Within ML-PBEsol, Ca2Ni3Ge in R32, #155 is found to have a ρ(300 K) of 28 μΩ cm. NdCrSi2 in Cmcm was studied in ML-r²SCAN, where its ρ(300 K) equals 69 μΩ cm.